Within ML-DD-r2SCANH with spin-orbit coupling, RaSiO3 (space group P63/mmc) is found to have an estimated band gap of 6.76 eV.
Cs₂Zn₃S₄ (space group Ibam, no. 72) was studied in ML-DD-RSH-CAM with spin-orbit coupling, where its estimated band gap equals 4.98 eV.
Within ML-hybrid DFT (HSE06), Cd3H6ON2 (space group Immm) is found to have an estimated band gap of 2.04 eV.
CuTe (space group R3m) was studied in ML-hybrid DFT (HSE06), where its estimated band gap equals 0.00 eV.
HfTi₂Sn₄S₁₅ (space group P3̄m1, no. 164) was studied in ML-hybrid DFT (HSE06), where its estimated band gap equals 0.91 eV.
CPO3ClF3 (space group Imm2) was studied in ML-hybrid DFT (HSE06), where its estimated band gap equals 5.64 eV.
Within ML-hybrid DFT (HSE06), CaLu₂O₄ (space group Pnma, no. 62) is found to have an estimated band gap of 5.24 eV.
LaAg3In2Te6 (space group C2/m) was studied in ML-hybrid DFT (HSE06), where its estimated band gap equals 0.00 eV.
NiTaN2 (space group Pnma) was studied in ML-hybrid DFT (HSE06), where its estimated band gap equals 0.00 eV.
GaOF (space group Pmn2₁, no. 31) was studied in ML-hybrid DFT (HSE06), where its estimated band gap equals 4.45 eV.
Within ML-QSGW, HfOTe (space group P4/nmm) is found to have an estimated band gap of 1.83 eV.
Within ML-hybrid DFT (HSE06), Na₈P₂Se (space group C2/m, no. 12) is found to have an estimated band gap of 1.12 eV.